{"compound": "GaTaSe₂ (gallium tantalum selenide)", "space_group": "Pm, monoclinic", "system": "(111) face", "method": "ML-RPBE", "CO adsorption energy (RPBE) [eV]": -0.76}
{"compound": "LaAlBi₂ intermetallic", "space_group": "P6/mmm, hexagonal", "system": "(101̄2) face", "method": "ML-RPBE", "energy of nitrogen adsorption with the revised Perdew–Burke–Ernzerhof (RPBE) functional [eV]": -0.37}
{"compound": "Mg3AsP", "space_group": "P3m1", "system": "(01-14) surface", "method": "an ML model of the study of adsorption in HSE06+D4 (starting from r2SCAN+rVV10's structures)", "ΔE_ads(CO) at the HSE06-D4 level [eV]": -0.46}
{"compound": "Zr4MnO2", "space_group": "P-43m", "system": "(100) surface", "method": "ML-DFT (r2SCAN)", "H adsorption energy (r2SCAN) [eV]": -1.07}
{"compound": "ZrWC₂ (zirconium tungsten carbide)", "space_group": "R3̄m, rhombohedral", "system": "(101̄4) face", "method": "an ML model of the study of adsorption in HSE06 (starting from r2SCAN's structures)", "E_ads of CH₃ (HSE06) [eV]": 0.56}
{"compound": "Zr5S4", "space_group": "C2/m", "system": "(31-2) surface", "method": "ML-BEEF-vdW, on RPBE's structures", "BEEF-vdW adsorption energy of CO [eV]": -2.18}
{"compound": "CaV₃Fe₄O₁₂ (calcium vanadium iron oxide)", "space_group": "Pm, monoclinic", "system": "(121̄) face", "method": "ML-RPBE", "energy of chlorine adsorption with the revised Perdew–Burke–Ernzerhof (RPBE) functional [eV]": -0.98}
{"compound": "PrTiGe2", "space_group": "R-3m", "system": "(10-14) surface", "method": "an ML model of the study of adsorption in HSE06+D4 (starting from r2SCAN's structures)", "energy of adsorption of hydrogen from D4-corrected HSE06 [eV]": -0.40}
{"compound": "V₃Ag₂Zn₁₂ intermetallic", "space_group": "Pbcn, orthorhombic", "system": "(100) face", "method": "ML-DFT (r2SCAN)", "*CO adsorption energy ΔE from r2SCAN [eV]": -1.55}
{"compound": "TiNi", "space_group": "I41/amd", "system": "(100) surface", "method": "an ML model of the study of adsorption in HSE06+D4 (starting from r2SCAN's structures)", "energy of adsorption of sulfur from D4-corrected HSE06 [eV]": -3.45}
{"compound": "Ti₅AuIn₃ intermetallic", "space_group": "P6₃/mcm, hexagonal", "system": "(101̄0) face", "method": "ML-RPBE", "energy of oxygen adsorption with the revised Perdew–Burke–Ernzerhof (RPBE) functional [eV]": -2.90}
{"compound": "CuSb (copper antimonide)", "space_group": "Pmma, orthorhombic", "system": "(001) face", "method": "an ML model of the study of adsorption in HSE06+D4 (starting from r2SCAN's structures)", "energy of adsorption of chlorine from D4-corrected HSE06 [eV]": -0.13}
{"compound": "GdMn4Sn4Sb2", "space_group": "I-42m", "system": "(112) surface", "method": "ML-DFT (r2SCAN)", "H adsorption energy (r2SCAN) [eV]": -0.41}
{"compound": "Sc₂InN (scandium indium nitride)", "space_group": "P6₃/mmc, hexagonal", "system": "(202̄1) face", "method": "ML-DFT (r2SCAN)", "*OH adsorption energy ΔE from r2SCAN [eV]": -2.44}
{"compound": "Ac2PdPt", "space_group": "Fm-3m", "system": "(110) surface", "method": "ML-RPBE", "CO adsorption energy (RPBE) [eV]": -0.86}
{"compound": "CaY₂Al₂ intermetallic", "space_group": "P4/mbm, tetragonal", "system": "(101) face", "method": "ML-RPBE", "energy of nitrogen adsorption with the revised Perdew–Burke–Ernzerhof (RPBE) functional [eV]": -2.15}